Learned estimates of DFT results.

ZrScBi (R32) was studied in ML-r²SCAN, where its bulk elastic modulus equals 84 GPa.
Within ML-r²SCAN, Sb13O33 (C2/m) is found to have a bulk elastic modulus of 158 GPa.
Within ML-r²SCAN, Sc3SPd2Ge3 (Amm2) is found to have a bulk elastic modulus of 116 GPa.
Ba2In6As5P (Pmc21) was studied in ML-r²SCAN+rVV10, where its bulk elastic modulus equals 49.5 GPa.
Within ML-r²SCAN+rVV10, YRu2SiN (Cmcm) is found to have a bulk elastic modulus of 210 GPa.
V4ZnSiC2 (P-6m2) was studied in ML-r²SCAN, where its bulk elastic modulus equals 194 GPa.
RbSc2Hf5N8 (P63/mmc) was studied in ML-PBEsol, where its bulk elastic modulus equals 194 GPa.
Within ML-r²SCAN, Ba16Mg12Ge2Au13N (I-4m2) is found to have a bulk elastic modulus of 33.2 GPa.